Estimates, from a fitted model

# ML-estimated C_11 [gigapascals]; ML-estimated modulus of compression [GPa]; ML-estimated Debye temperature θ_D [kelvins]; ML-estimated melting temperature [K]
Ti0.8V0.2 | 140 110 294 1585
Pd4O | 240 170 250 1310
Zn₀.₆₇Cd₀.₃₃O | 180 130 348 1799
La0.97Fe0.03OF | 190 110 372 2141
CdSe₀.₉₂S₀.₀₈ | 75 54 184 1465
Mg0.99Mn0.01H2O2 | 160 41 576 1013
Ni₂HoB₂Si | 290 180 450 1856
Cu₀.₉₉₇₇Pd₀.₀₀₂₃ | 170 140 343 1354
Zr₀.₉Hf₀.₁Se₂ (P3̄m1, trigonal) | 120 36 217 1598
Hg₃AgVRb₃F₁₅ | 52 35 182 682
Ti₆Hf₅ | 160 100 274 1884
GdCs₃Cl₆ | 33 16 148 1044
Ti₀.₀₃Au₀.₉₇ | 190 170 159 1260
Ce₀.₉Nd₀.₁O₁.₉ | 370 190 447 2700
AlSe | 100 30 243 1375
TaTe | 80 53 183 1895
F2 | 6.3 4.0 157 78.0
K₂Si₃PbO₉ | 120 70 425 1339
Li₉N₀.₂S₃.₈ | 71 40 573 1381
CoY (Pm3̄m, cubic) | 120 80 303 1397
Tl₆Lu₂Ti₂Se₃O₁₉ | 100 49 229 1105
BaF₁.₃Cl₀.₇ (Fm3̄m, cubic) | 78 48 259 1357
NiRbI₃ | 28 16 121 875
SnW₂O₈ | 130 71 311 1530
PbMg0.14Nb0.86O3 | 160 100 317 1389
P₄N₃Cl₁₁ | 15 9 169 304
Mn2.43Cd0.329Fe0.141Ca0.12Al1.98Si3O12 | 310 180 706 1700
CdHSBr (P6₃mc, hexagonal) | 51 27 175 709
Re₀.₀₃Pt₀.₉₇ | 340 290 232 1924
Ba3CaTiNb2O11 | 240 130 440 2039
Br₁₂I₃KP₂ | 15 9 111 388
Al₂Mn₃Tb₃Si | 140 77 324 1486